## Sr3Sc3Pd2Cu (P-62m)
ML-r²SCAN results
ρ × λ (worst axis): 36.5 ×10⁻¹⁶ Ω m²

## Sc2PtGa3 (Fmmm)
ML-r²SCAN results
ρ × λ (worst axis): 23.7 ×10⁻¹⁶ Ω m²

## Ba6Ga4Cu8Ni3Sn9 (R3m)
ML-r²SCAN results
ρ × λ (worst axis): 47.2 ×10⁻¹⁶ Ω m²

## La2SnS (R-3m)
ML-r2SCAN+rVV10 results
ρ × λ (worst axis): 55 ×10⁻¹⁶ Ω m²

## Ni2LaSn (R3m)
ML-r²SCAN results
ρ × λ (worst axis): 23.0 ×10⁻¹⁶ Ω m²

## IrZn2Sb (P4_12_12)
ML-r²SCAN results
ρ × λ (worst axis): 93 ×10⁻¹⁶ Ω m²

## Zr2PtMnCo4 (Amm2)
ML-r²SCAN results
ρ × λ (worst axis): 27.9 ×10⁻¹⁶ Ω m²

## Ba2S (P-3m1)
ML-r2SCAN+rVV10 results
ρ × λ (worst axis): 100 ×10⁻¹⁶ Ω m²

## LaYZn12As7 (Cm)
ML-r²SCAN results
ρ × λ (worst axis): 128 ×10⁻¹⁶ Ω m²

## Y10AlGaCo12 (Immm)
ML-r²SCAN results
ρ × λ (worst axis): 52 ×10⁻¹⁶ Ω m²

## Zr6TiZn (P6/mmm)
ML-r²SCAN results
ρ × λ (worst axis): 23.1 ×10⁻¹⁶ Ω m²

## NiPdO2 (R-3m)
ML-r2SCAN+U results
ρ × λ (worst axis): 17.9 ×10⁻¹⁶ Ω m²

## Mg6ScSnPd4Au4 (Cm)
ML-r²SCAN results
ρ × λ (worst axis): 17.6 ×10⁻¹⁶ Ω m²

## La6SbP2Se3 (C2/m)
ML-r2SCAN+rVV10 results
ρ × λ (worst axis): 31.6 ×10⁻¹⁶ Ω m²

## FeCoB2Pt10 (C2/m)
ML-r²SCAN results
ρ × λ (worst axis): 16.9 ×10⁻¹⁶ Ω m²

## LaIr3Ge2 (P6/mmm)
ML-r²SCAN results
ρ × λ (worst axis): 38.0 ×10⁻¹⁶ Ω m²